Calculated results with some random noise added

Within approximate HSE06, the S-O pair (S_C–Oᵢ) in 4H-SiC (remark: S_C–O_i(+2) is lower with its parts further apart) is found to have a binding energy of the complex (Fermi level at the valence band maximum, energy released on pairing) of -0.44 eV.

Ga-vacancy-assisted migration of Ga-site Al in monoclinic gallium oxide Ga₂O₃ [C2/m, No. 12] (β-phase, 3- charge state) was studied in approximate HSE06 (remark: r2SCAN's barrier changed by -0.31 eV from the smaller supercell to the larger, so it may not be converged in the cell's size), where its migration energy (E_m) parallel to [0 1 0] equals 1.83 eV.

The Sr-Ti pair (Sr_Hf–Ti_Hf) in orthorhombic hafnium oxide HfO₂ [Pca2₁, No. 29] was studied in approximate HSE06, where its binding energy of the complex (Sr_Hf (q = -2) + Ti_Hf (q = 0) → (Sr_Hf–Ti_Hf) (q = -2), energy released on pairing) equals 0.61 eV.

Within approximate HSE06, the Mg-vacancy pair (Mg_In–V_In) in cubic In₂O₃ (remark: the host may rearrange around Mg_In–v_In(+1); the host may rearrange around v_In(+1)) is found to have a binding energy of the complex (Mg_In (q = 0) + V_In (q = +1) → (Mg_In–V_In) (q = +1), energy released on pairing) of 0.68 eV.

Within approximate HSE06, the Ti-vacancy pair (Ti_Zr–V_O) in monoclinic ZrO₂ is found to have a binding energy of the complex (Ti_Zr (q = +1) + V_O (q = +2) → (Ti_Zr–V_O) (q = +3), energy released on pairing) of 0.86 eV.

The N-vacancy pair (N_O–V_O) in α-Al₂O₃ was studied in approximate HSE06, where its acceptor ionization energy (-/0) equals 4.77 eV.

Within approximate HSE06, the F-Y pair (F_O–Y_Hf) in monoclinic ordered Hf₀.₅Zr₀.₅O₂ [Pc, No. 7] (an ordered alloy) is found to have a binding energy of the complex (F_O (q = +1) + Y_Hf (q = 0) → (F_O–Y_Hf) (q = +1), energy released on pairing) of 0.26 eV.

C on N's site next to Zn on Ga's site in wurtzite GaN [P63mc] was studied in approximate HSE06, where its (2-/-) double acceptor level above the valence band equals 1.85 eV.